Approximate values from a learned model for possibly hypothetical materials (not first-principles results):

diamond(001) contacted by Sc$_{3}$Si$_{5}$; ML-r²SCAN with HSE06 band edges (remark: this method failed a lab check); Schottky barrier to the conduction band 4.15 eV
RbLiCeO$_{3}$ [Cmcm, No. 63], cerium-site vacancy; ML-HSE06 (remark: further charges may be stable); (0/+) CTL above the VBM 1.33 eV
amorphous Si92Al8 oxynitride with 36% N; ML-r²SCAN with HSE06's shift (remark: a learned potential made the glass; this method failed a lab check); estimated Tauc gap 5.46 eV
HfFe2CuAu2 [Pmmm], neutral Fe vacancy, Fe-rich; ML-LDA; defect formation energy 0.94 eV